According to ML-HSE06+SOC, InP/In0.25Al0.75As0.75Sb0.25 on In0.625Al0.375As(001) (remark: this method failed a lab check) has a valence band offset Ev(first layer) − Ev(second layer) of -0.35 eV.
According to ML-r2SCAN+rVV10, Fr4CdAs2 in No. 166 has a hole eff. mass of 1.36 m₀.
At the ML model of a calculation of effective masses (r2SCAN on HSE06's structure, without spin-orbit coupling) level, Cs2AuBi in No. 11 shows a mean hole effective mass mh* of 1.65 m₀.
At the ML-DFT-HSE06 level, Ca6HoY(BO3)6 in R-3 shows a clamped-ion dielectric permittivity ε(∞) of 2.93.